We used a machine-learned model to estimate what the named method would give for every value below; these are not calculations or measurements. Some random noise has been added.

As for Ta-terminated Ta2N(10-11) covered first with an amount of N equivalent to 1.11 ML and then with Sb(0001) (remark: this method has passed no lab check, and failed one on pairs that react), the film-substrate work of separation (including relaxation, with the impurity remaining on the surface where it is more stable) with ML-r2SCAN+rVV10 comes out at about 0.73 J m⁻².
With exchange and correlation described by ML-r2SCAN+rVV10, the relaxed adhesion energy (work per area to split the interface, minimized over which surface keeps the impurity) for the Au(001)/O-terminated PtCoO2(0001) junction incorporating 0.60 ML of Cl (remark: this method has passed no lab check, and failed one on pairs that react) is 0.4 J m⁻².
Here the relaxed separation energy per unit area for a film of Al(111) on B-terminated VB2(0001) with 13.0 N atoms per square nanometre at the interface (remark: this method has passed no lab check, and failed one on pairs that react) is given by ML-r2SCAN+rVV10 as 1.5 J m⁻².
The table lists the ML-r2SCAN+rVV10 relaxed work of separation for C54-type TiSi2(111) coated with Ce(111), with B at a dose of 1.2e15 cm^-2 at the boundary (remark: this method has passed no lab check, and failed one on pairs that react) as 2.8 J m⁻².
For the K(110)/MgO(110) interface after the addition of Cl at a dose of 1.2e15 cm^-2 (remark: not checked against measurements), we find the ML-r²SCAN separation energy per unit area (after relaxation, impurity kept on the side that minimizes the energy) to be 0.1 J m⁻².
For the relaxed work of separation of Cd(0001) deposited over 0.57 ML of N on MoSi2(110) (remark: this method has passed no lab check, and failed one on pairs that react), ML-r2SCAN+rVV10 yields 0.79 J m⁻².
In this work, the separation energy per unit area (after relaxation, impurity kept on the side that minimizes the energy) for Sn(100) in contact with B-terminated HfB2(0001) across an interface containing Mg at a coverage of 1.20 ML (remark: not checked against measurements) at the ML-r²SCAN level is 1.2 J m⁻².
